ML-r2SCAN gives amorphous Zr46Al42Fe12 (remark: a learned potential made the glass) a formation energy of -0.22 eV/atom.

ML-r2SCAN with hybrid band edges predicts that a-SiO0.8N0.8 on WSe2 monolayer (remark: a learned potential made the glass; this method failed a lab check) has an electron barrier of 1.75 eV.

ML-r2SCAN with HSE06 band edges predicts that VPd2 in contact with 4H-SiC (000-1) (remark: this method failed a lab check) has an electron barrier of 1.17 eV.

ML-r2SCAN, quasi-harmonic to first order predicts that YNb3N6 (P21/m) has a mean linear thermal expansion at 300 K by r2SCAN of 9.5 10⁻⁶/K.

ML-G0W0 with spin-orbit coupling predicts that K2MnAl3Si3 (P6_3cm) has a predicted band gap of 0.46 eV.

ML-r2SCAN gives LaTi/a-SiO2 (remark: a learned potential made the glass; this method failed a lab check) an effective work function of 3.08 eV.

ML-r2SCAN with HSE06 band edges gives YAg on SiGe(110) (remark: this method failed a lab check) an electron barrier of 0.55 eV.

ML-r2SCAN gives Ti6In2Si (P-62m) an energy of formation of -0.34 eV/atom.